ML estimates for materials that may not exist (not simulated directly):

crystal	space group	case	method	remark	acceptor ionization energy (0/-1) [eV]
monoclinic MgSiAsP	Cc, No. 9	V(As)	ML-DD-RSH-CAM	further charges may be stable	1.26
hexagonal Li2O2 (lithium oxide)	P-62m, No. 189	Br(O)	ML-DD-RSH-CAM	further charges may be stable	3.76
triclinic CuHg8Zn7O16 (copper mercury zinc oxide)	P-1, No. 2	Sn(O)	ML-r2SCAN with HSE06 band edges	further charges may be stable	1.88
orthorhombic MgSn2O5 (magnesium tin oxide)	Cmcm, No. 63	Zr(Sn)	ML-HSE06 hybrid DFT	further charges may be stable	4.30